A fitted model's guesses.

ML-r2SCAN+rVV10 run on Nb(110) in contact with VSi-terminated A15-type V3Si(001) (remark: this method failed a lab check) finished: work of separation (WoS) = 4.5 J/m2
ML-DFT (r2SCAN) run on Gd3Y13O23 (space group P1, no. 1) finished: hole effective mass mp* = 7 m0